Estimates, from a fitted model

# ML-estimated band gap [eV]; ML-estimated total thermal conductivity [W m⁻¹ K⁻¹]; ML-estimated shear modulus G [GPa]; ML-estimated volume per atom [Å³ per atom]; ML-estimated static dielectric constant
Li2Cu2GeS4, 2.54 2.34 27.7 17.9 9
RbIn₂Ag₇Te₇, 0.93 0.240 10.2 29 13
Na₃ErV₂O₈, 3.55 2.65 33.0 13.9 10
FeOH, 1.81 4.53 38.4 8.8 11
NaLuSe₂, 3.21 2.94 27.9 25 12
Y₂GeBr₂, 0.65 1.79 19.4 29 16
Ge3As2, 0.78 6.7 35.9 21 26
Tl₂P₄S₉, 2.68 1.19 9.1 24 12
Ti0.6Si0.4OS (R3m), 2.07 3.41 26.4 18.3 12
Ga₀.₉₃₈In₀.₀₆₂P₀.₀₅₉Sb₀.₉₄₁, 0.70 7.5 32.6 28 16
TbAgF4, 5.37 1.40 27.8 14.1 9
AlN₀.₉₇Sb₀.₀₃, 4.93 42.7 122 10.8 9
SrNaIn₅O₉, 3.54 2.89 53 13.0 15
La₂V₂ClO₉, 3.38 2.58 33.4 15.1 13
Er₀.₈₃Lu₀.₁₇VO₄, 3.70 6.5 54 13.1 11
AgYSnS₄, 1.65 1.21 21.9 23 14